README: all listed values are machine-learned estimates of what the stated method would give and should not be cited as calculations or measurements. Some random noise has been added.

The predicted Eb (positive if bound) for neutral pair from neutral constituents for an O interstitial neighboring a Pd interstitial in fluorite CaF2, using ML-estimated HSE, is 5.5 eV.
Note that the ML-estimated HSE binding energy for neutral defects (isolated defects minus complex) for a vacancy of Al next to Bi on Al's site in wurtzite AlN (P63mc) is about 5.6 eV.
For Bi_N-Ta_i in zinc-blende BN, the ML-estimated HSE Eb (neutral pair from neutral constituents, energy released on pairing) is 0.8 eV.
Using ML-estimated HSE, we find that the pair binding energy for neutral defects (energy released on pairing) for a vacancy of O next to interstitial Fe in alpha-SnO (P4/nmm) is about 0.63 eV.
The ML-estimated HSE data give the binding energy (positive if they attract) (between neutral defects) for the C-In pair (CO–InHf) in o-HfO2 (Pca2_1, No. 29) as 1.3 eV.
Here the binding energy of the complex (neutral defects, > 0 is attractive) for an interstitial carbon atom neighboring an interstitial titanium atom in β-silicon nitride is given by ML-estimated HSE as about 4.1 eV.
For reference, the ML-estimated HSE association energy (neutral pair from neutral constituents, positive if bound) for a nearest-neighbor Se_{O}–La_{In} pair in cubic In2O3 is 0.23 eV.
The ML-estimated HSE pairing energy (positive = bound) for neutral defects for a Fe–Pt defect pair (Fe(i)–Pt(i)) in alpha-alumina is about 1.5 eV.
With ML-estimated HSE, the pairing energy for neutral defects (positive means attraction) for a Ca–Ca defect pair (Ca(La)–Ca(Al)) in rhombohedral lanthanum aluminium oxide (R-3c) is 0.4 eV.
The ML-estimated HSE value of the binding energy (> 0 is attractive) for neutral defects for the (Sb_O–H_i) defect complex in sinoite (disilicon dinitride oxide) is about 3.6 eV.
Our ML-estimated HSE estimate of the binding energy (positive if they attract) (between neutral defects) for an arsenic substitutional on scandium neighboring an interstitial fluorine atom in cubic Sc2O3 is 3.61 eV.
